Provenance: each value below was estimated by a machine-learned model emulating the named method, and none was calculated or measured. Some random noise has been added.

For the segregation energy (minimum dopant energy over interface sites minus its energy within the semiconductor) of Te on a host lattice site sitting between the Hf$_{5}$Ge$_{3}$ film and the Si(100) surface (remark: an idealized interface), ML-predicted r²SCAN yields -2.3 eV.
For the interfacial segregation energy of substitutional Zn on the Si site at the interface of Si(100) with an overlayer of Pd$_{2}$As (relaxed from COD 9012381) (remark: an idealized interface), ML-predicted r²SCAN yields about -2.1 eV.
With the ML-predicted r²SCAN functional, the segregation energy (final minus initial energy as the dopant leaves the semiconductor interior for the best interface site) for Cr at an interstitial site at an interface site in the Gd/SiGe(100) stack (remark: an idealized interface) works out to -4.05 eV.
System: an interface between Sn and SiGe(100) containing an extra O atom between lattice sites (remark: an idealized interface); functional: ML-predicted r²SCAN; best-site segregation energy: about -0.98 eV.
The entry for one S atom in an interstitial position where Y (hcp) meets Si(110) (remark: an idealized interface) records the ML-predicted r²SCAN bulk-to-interface transfer energy (dopant energy at the best interface site minus that in the semiconductor) as about -3.98 eV.
The ML-predicted r²SCAN number for the segregation energy of an interface between a-La$_{0.8}$Si$_{0.2}$O$_{1.6}$ and Si(100) containing one Pd atom in an interstitial position (remark: an idealized interface; a learned potential made the glass) is 0.2 eV.
What does ML-predicted r²SCAN give for the interfacial dopant segregation energy of the Nb interstitial at an interface site in the Ta$_{5}$B$_{6}$ (relaxed from COD 1511648)/Si(110) stack (remark: an idealized interface)? -1.5 eV.
The table lists the ML-predicted r²SCAN interface segregation energy for a substitutional C atom at the interface of Ge(100) with an overlayer of Ca (remark: an idealized interface) as -1.1 eV.
ML-predicted r²SCAN puts the solute segregation energy (energy with the dopant at its preferred interface site less that with it in the semiconductor) for one B atom in place of a host Si atom in the interfacial region of Lu (hcp)/Si(111) (remark: an idealized interface) at -1.3 eV.
For As on the Si sublattice at the plane of contact between Ni$_{3}$Sn$_{4}$ and Si(111) (remark: an idealized interface), we find the ML-predicted r²SCAN segregation energy (negative when the best interface site is more stable than a site inside the semiconductor) to be -0.92 eV.
For the interfacial segregation energy of In substituting for Si at the interface of Hf$_{5}$Ge$_{3}$ on Si(110) (remark: an idealized interface), ML-predicted r²SCAN yields -1.2 eV.
With exchange and correlation described by ML-predicted r²SCAN, the segregation energy (minimum dopant energy over interface sites minus its energy within the semiconductor) for a single Mg atom replacing Si at the junction of Pt$_{3}$In and Si(100) (remark: an idealized interface) is -3.36 eV.
Next is the Be$_{5}$Au (relaxed from COD 1510596)/Si(110) heterointerface hosting a single Se atom replacing Si (remark: an idealized interface), where ML-predicted r²SCAN puts the interface segregation energy at about -2.12 eV.
The segregation energy (dopant energy at the best interface site minus that inside the semiconductor) that ML-predicted r²SCAN assigns to ZrCu$_{5}$ on Si(111) with the As_Si substitutional defect at the interface (remark: an idealized interface) is -0.8 eV.
ML-predicted r²SCAN predicts the interfacial segregation energy for an interstitial Co atom at the interface of Si(111) with an overlayer of TiGe$_{2}$ (remark: an idealized interface) to be -1.87 eV.
If ML-predicted r²SCAN is used for substitutional Te at the Si(100) face beneath a layer of La$_{5}$Si$_{3}$ (remark: an idealized interface), the resulting dopant segregation energy (best interface site relative to the semiconductor interior, negative if the interface is preferred) is -3.1 eV.
With exchange and correlation described by ML-predicted r²SCAN, the dopant segregation energy for the Ag_i defect at the interface of Sc$_{3}$In (relaxed from COD 2310365) on Si(110) (remark: an idealized interface) is -2.0 eV.
Estimated bulk-to-interface transfer energy (dopant energy at the best interface site minus that in the semiconductor) for a single C atom replacing Si at an interface site in the Fe$_{3}$Si/Si(111) stack (remark: an idealized interface) (ML-predicted r²SCAN): 0.7 eV.
